Machine-learning estimates, not calculations

With ML-estimated HSE06, we obtain for the Al_Hf-Sr_Hf complex in monoclinic HfO2 (P21/c) (remark: shallow levels aren't counted) a transition level above valence band (-1/-3) of 1.98 eV.